compound; theory; remark; energy of formation ΔEf [eV atom⁻¹]
amorphous Si0.4Ta0.29Zr0.17Ti0.14O2.145; ML-r²SCAN+rVV10; a learned potential made the glass; -3.12
amorphous Si78Co15Mg4P3 oxide; ML-r²SCAN+rVV10; a learned potential made the glass; -2.84
amorphous Si0.38As0.31Se0.31; ML-r²SCAN+rVV10; a learned potential made the glass; -0.11
amorphous Fe–Sb (80 at.% Fe and 20 at.% Sb); ML-r²SCAN+rVV10; a learned potential made the glass; 0.12
amorphous Sc0.41C0.38O0.09H0.12 (2.242 g/cc); ML-r²SCAN+rVV10; a learned potential made the glass; -0.99
amorphous hafnium yttrium oxynitride (Y/(Hf+Y) = 0.33, N/(N+O) = 0.46); ML-r²SCAN+rVV10; a learned potential made the glass; -2.82
amorphous scandium aluminum lanthanum oxynitride (Al/(Sc+Al+La) = 0.15, La/(Sc+Al+La) = 0.14, N/(N+O) = 0.36); ML-r²SCAN+rVV10; a learned potential made the glass; -2.93
amorphous La0.82Hf0.09Si0.09O1.59; ML-r²SCAN+rVV10; a learned potential made the glass; -3.67
amorphous C-H-Si (14 at.% H and 11 at.% Si, balance C, 2.675 g/cc); ML-r²SCAN+rVV10; a learned potential made the glass; 0.47
amorphous silicon calcium oxynitride (Ca/(Si+Ca) = 0.26, N/(N+O) = 0.47); ML-r²SCAN+rVV10; a learned potential made the glass; -2.17
amorphous La0.66Cu0.16N0.18; ML-r2SCAN; a learned potential made the glass; -0.49
amorphous Hf0.2As0.06Te0.28S0.46; ML-r²SCAN+rVV10; a learned potential made the glass; -0.72
amorphous lanthanum gallium oxynitride (Ga/(La+Ga) = 0.24, N/(N+O) = 0.48); ML-r²SCAN+rVV10; a learned potential made the glass; -2.30
amorphous Fe48Co27B15Si10; ML-r2SCAN; a learned potential made the glass; -0.04
amorphous Mg0.61Sc0.21W0.18; ML-r2SCAN; a learned potential made the glass; 0.19
amorphous Fe0.48Si0.26P0.26; ML-r2SCAN; a learned potential made the glass; -0.11
amorphous Si–Sb–Te–Se (10 at.% Si, 20 at.% Sb, 40 at.% Te and 30 at.% Se); ML-r²SCAN+rVV10; a learned potential made the glass; -0.11
amorphous Ba14Se86; ML-r²SCAN+rVV10; a learned potential made the glass; -0.28
amorphous Zn30Ga25Ag23In22 oxide; ML-r²SCAN+rVV10; a learned potential made the glass; -1.56
amorphous Ti0.71Sr0.21Zr0.08O1.79; ML-r²SCAN+rVV10; a learned potential made the glass; -3.39
amorphous Ca0.32Si0.34N0.14H0.2 (2.500 g/cc); ML-r²SCAN+rVV10; a learned potential made the glass; -0.58
amorphous Co0.66Hf0.12Y0.07B0.15; ML-r2SCAN; a learned potential made the glass; -0.08
amorphous B0.34Ca0.34Si0.28Zr0.04O1.49; ML-r²SCAN+rVV10; a learned potential made the glass; -3.03
amorphous Si–B (26 at.% Si and 74 at.% B, 2.324 g/cc); ML-r²SCAN+rVV10; a learned potential made the glass; 0.28
amorphous Al0.56Zr0.27Si0.13B0.04O1.7; ML-r²SCAN+rVV10; a learned potential made the glass; -3.27
amorphous Ge11As12Pb77; ML-r²SCAN+rVV10; a learned potential made the glass; 0.03
amorphous Ge0.11As0.32Te0.57; ML-r²SCAN+rVV10; a learned potential made the glass; 0.10
amorphous Ga0.12Ge0.51Se0.37; ML-r²SCAN+rVV10; a learned potential made the glass; -0.13
amorphous W0.84Ti0.16; ML-r2SCAN; a learned potential made the glass; 0.34
amorphous Sb62Ge12Te26; ML-r²SCAN+rVV10; a learned potential made the glass; 0.09
amorphous Ta55Y45 oxide; ML-r²SCAN+rVV10; a learned potential made the glass; -3.42
amorphous Si0.24Te0.08Se0.68; ML-r²SCAN+rVV10; a learned potential made the glass; -0.26